ML estimates for real and hypothetical materials (not simulated directly).

## PbSnO3–La0.5Y0.5Al0.25Sc0.75O3 heterointerface on LaAlO3(001)
an ML model of a dielectric-dependent hybrid + spin-orbit coupling results
remark: this method failed a lab check
electron barrier from the first layer into the second: 2.6 eV

## β-Al0.5In0.25Ga1.25O3–β-AlGaO3 heterointerface on β-In0.25Ga1.75O3(−201)
an ML model of a dielectric-dependent hybrid + spin-orbit coupling results
remark: this method failed a lab check
electron barrier from the first layer into the second: 0.5 eV

## Pb0.5Sr0.5SnO3–LaScO3 heterointerface on KTaO3(001)
an ML model of a dielectric-dependent hybrid + spin-orbit coupling results
remark: this method failed a lab check
electron barrier from the first layer into the second: 2.4 eV

## β-Ga1.25Al0.75O3–β-In0.5Al0.5GaO3 heterointerface on β-Al1.25In0.5Ga0.25O3(−201)
an ML model of a dielectric-dependent hybrid + spin-orbit coupling results
remark: this method failed a lab check
electron barrier from the first layer into the second: -0.4 eV